Estimates from a network trained on simulations for possibly hypothetical materials (not calculations).

Calculations on a sulfur dopant on a phosphorus site (S_P) in ordered MgSiAs1.5P0.5 (C2) with ML-HSE06 (remark: further charges may be stable) yield a trap level Et − Ev (0/+) of 1.59 eV.
Calculations on a chlorine dopant on an oxygen site (Cl_O) in PoW2O8 (P2_13) with ML-HSE06 (remark: further charges may be stable) yield a trap level Et − Ev (0/+) of 3.48 eV.
With ML-r2SCAN with HSE06 band edges, we obtain for a neodymium dopant on a strontium site (Nd_Sr) in ordered Sr2.25Ca0.75BeO4 (Cmc2_1) (remark: further charges may be stable; 4f levels left out) a trap level Et − Ev (0/+) of 4.76 eV.
With ML-r2SCAN with HSE06 band edges, we obtain for an oxygen self-interstitial (O_i) in CdGa2SnO6 (R3) (remark: further charges may be stable) a trap level Et − Ev (0/+) of 1.16 eV.
Calculations on a dysprosium dopant on a calcium site (Dy_Ca) in CaF2 (Fm-3m) with ML-r²SCAN (remark: further charges may be stable; 4f levels left out) yield a trap level Et − Ev (0/+) of 8.20 eV.
Calculations on Ge on Sn's site in Li4Mg9Sn3Te2P12 (C2/m) with ML-HSE06 (remark: further charges may be stable) yield a trap level Et − Ev (0/+) of 0.01 eV.
With ML-HSE06, we obtain for a nickel dopant on a gallium site (Ni_Ga) in ZnGa4P4S (R3m) (remark: further charges may be stable) a trap level Et − Ev (0/+) of 0.01 eV.
Calculations on an oxygen self-interstitial (O_i) in Co2Hf2O7 (P2_1/c) with ML-r2SCAN with HSE06 band edges (remark: further charges may be stable) yield a trap level Et − Ev (0/+) of 0.98 eV.
With ML-PBE0, we obtain for an oxygen dopant on a nitrogen site (O_N) in AlN (P6_3mc) (remark: further charges may be stable) a trap level Et − Ev (0/+) of 5.46 eV.
With ML-r2SCAN+rVV10 with HSE06 band edges, we obtain for a hydrogen dopant on a tellurium site (H_Te) in BaTe (Fm-3m) (remark: further charges may be stable) a trap level Et − Ev (0/+) of 1.61 eV.
With ML-r2SCAN+rVV10 with HSE06 band edges, we obtain for a sulfur dopant on an antimony site (S_Sb) in Cs6ZnSb2Te (R-3m) (remark: further charges may be stable) a trap level Et − Ev (0/+) of 1.36 eV.
With ML-DD-RSH-CAM, we obtain for an oxygen vacancy (V_O) in Bi6Pb2S3O8 (I4/mmm) (remark: further charges may be stable) a trap level Et − Ev (0/+) of 1.08 eV.
Calculations on a molybdenum dopant on a tantalum site (Mo_Ta) in LuTaO4 (C2/c) with ML-DD-RSH-CAM (remark: further charges may be stable) yield a trap level Et − Ev (0/+) of 3.63 eV.
With ML-r2SCAN+rVV10 with HSE06 band edges, we obtain for an oxygen vacancy (V_O) in Pr4N2O3 (C2/c) (remark: further charges may be stable; 4f levels left out) a trap level Et − Ev (0/+) of 2.06 eV.
With ML-r2SCAN with HSE06 band edges, we obtain for a tellurium dopant on a calcium site (Te_Ca) in SrCaSn (P-62m) (remark: further charges may be stable) a trap level Et − Ev (0/+) of 0.09 eV.
With ML-HSE06, we obtain for interstitial hydrogen (H_i) in BaTiO3 (R3m) (remark: further charges may be stable) a trap level Et − Ev (0/+) of 3.49 eV.
Calculations on an arsenic dopant on a silicon site (As_Si) in NaSi (C2/c) with ML-r2SCAN with HSE06 band edges (remark: further charges may be stable) yield a trap level Et − Ev (0/+) of 1.00 eV.
Calculations on antisite oxygen on the calcium sublattice (O_Ca) in Ca4O3F2 (C2/m) with ML-r2SCAN with HSE06 band edges (remark: further charges may be stable) yield a trap level Et − Ev (0/+) of 1.18 eV.
Calculations on an oxygen vacancy (V_O) in AlNbO4 (P2/c) with ML-HSE06 (remark: further charges may be stable) yield a trap level Et − Ev (0/+) of 3.93 eV.
With ML-r2SCAN with HSE06 band edges, we obtain for an oxygen dopant on a phosphorus site (O_P) in Ba4Mg4P4ClF3 (Pmma) (remark: further charges may be stable) a trap level Et − Ev (0/+) of 2.05 eV.
With ML-HSE06, we obtain for Sn on Sr's site in SrSnAs2 (I-42d) (remark: further charges may be stable) a trap level Et − Ev (0/+) of 0.06 eV.
With ML-r2SCAN with HSE06 band edges, we obtain for a sulfur dopant on a phosphorus site (S_P) in CdGeP2 (I-42d) (remark: further charges may be stable) a trap level Et − Ev (0/+) of 1.42 eV.
Calculations on a palladium dopant on an aluminum site (Pd_Al) in monoclinic SrAl2O4 with ML-r2SCAN with HSE06 band edges (remark: further charges may be stable) yield a trap level Et − Ev (0/+) of 2.13 eV.
With ML-HSE06, we obtain for a lanthanum dopant on a selenium site (La_Se) in ordered CuInSe0.5S1.5 (C2) (remark: further charges may be stable) a trap level Et − Ev (0/+) of 0.92 eV.